Surrogate-model predictions

Within surrogate HSE06, Ag on Hf's site next to Ba on Hf's site in monoclinic HfO2 (space group P21/c) is found to have an energy released by the reaction Ag_Hf(0) + Ba_Hf(0) → Ag_Hf–Ba_Hf(0) of 1.52 eV.

Within ML-predicted HSE06, O on N's site next to interstitial C in wurtzite GaN is found to have an energy gain upon O_N(+1) + C_i(+2) → O_N–C_i(+3) of -1.36 eV.

Within ML-HSE06, F on C's site next to Mg on C's site in 4H-SiC is found to have a binding energy (positive if they attract) (Fermi level at mid-gap) of 2.76 eV.

A single Mn interstitial in the first coordination shell of a single F atom replacing As in zinc-blende GaAs (space group F-43m) was studied in ML-HSE06, where its binding energy of the complex formed via F_As(+2) + Mn_i(+1) → F_As–Mn_i(+3) equals -0.06 eV.

B on the Al site paired with a N_i interstitial in α-Al2O3 was studied in ML-predicted HSE06 (remark: shallow levels aren't counted), where its -2/-3 ionization level above the VBM equals 7.64 eV.

Within estimated HSE06, Al on B's site next to interstitial O in bulk hexagonal BN is found to have a E_B (neutral) of 0.91 eV.

Within ML-HSE06, a single Zn atom replacing Zr next to a vacancy left by a missing Hf atom in HfZrO4 (space group Pc) (an ordered alloy) is found to have a binding energy of the pair in charge state -6 of -0.77 eV.

Substitutional Ge on the In site next to Sc at a site normally held by In in bixbyite In2O3 was studied in estimated HSE06 (remark: shallow levels aren't counted), where its ε(+2/+1) − E_V equals 0.24 eV.